Rough figures, taken from calculations and perturbed at random.

For gallium antimonide/Al0.5Ga0.5As0.125Sb0.875, (001) orientation, at the in-plane lattice constant of GaSb, the ΔE_c (Al0.5Ga0.5As0.125Sb0.875 relative to GaSb) at the approximate HSE06 + SOC level of theory is about 0.40 eV.
In the approximate HSE06 description of F on O's site next to a vacancy of Ga in beta-Ga2O3 (C2/m) (remark: v_Ga can rearrange into a lower defect), the association energy (positive means attraction) for neutral defects is about 4.68 eV.
The approximate HSE06 prediction for the metastable (+4/+5) charge transition level above the VBM of Nb on Hf's site next to S on O's site in monoclinic HfO2 (P21/c) (remark: a level of Nb_Hf–S_O may be missing) is about 1.83 eV.
The approximate HSE06 E_seg (relative to bulk GaAs) for O in place of As at the interface of In0.25Ga0.75As on GaAs(001) (1.56×10¹⁴ per cm²) is -0.3 eV.
Using approximate r2SCAN+rVV10, we find that the ideal work of separation (W_sep) for the monoclinic niobium diantimonide (20-1)/monoclinic HZO (001) [ferroelectric hafnia (100)] interface (remark: this method failed a lab check: work of separation) is 1.26 J/m2.
If approximate r²SCAN is used for the interface of Si0.5Ge0.5 grown on (110) silicon (remark: the alloy is an ordered stand-in), the resulting ΔE_c (Si0.5Ge0.5 relative to Si) is -0.02 eV.
The approximate HSE06 + SOC ΔE_v (InAs0.375P0.625 relative to In0.875Al0.0625Ga0.0625P) for InAs0.375P0.625/In0.875Al0.0625Ga0.0625P, (001) orientation, at the in-plane lattice constant of InP is about 0.4 eV.
The entry for the Ru (10-11) grain boundary with substitutional S at the tight site records the approximate r2SCAN (Ansatz, relaxing) segregation energy normalized by the number of defects as about -1.37 eV.
[approximate HSE06] The 3D migration barrier for diffusion of interstitial Hf in zinc telluride (F-43m, zinc-blende, q = +2) is about 0.3 eV.
Within the approximate HSE06 approximation, the (−3/−2) charge transition level above the VBM for Ti on Hf's site next to Y on Hf's site in HfZrO4 (Pc, an ordered alloy) takes the value about 5.22 eV.
The approximate r²SCAN functional places the lowest energy found relative to the nearest-neighbour configuration for defects 4.54 Å apart in charge state +1 for Y_Hf–W_Hf in monoclinic hafnium oxide (P2_1/c) at 0.18 eV.
For diffusion of interstitial vanadium in silica (P3_221, α-quartz, q = +2, unpaired electrons: 3), we find the approximate HSE06 migration barrier along [0 0 1] to be about 0.1 eV.
The short answer is that the approximate r²SCAN work per unit area to separate the interface without relaxation for largely disordered SrTl on amorphous HfO2 with 4.5 O/nm² between them (remark: a learned potential made the glass) is 2.90 J/m2.
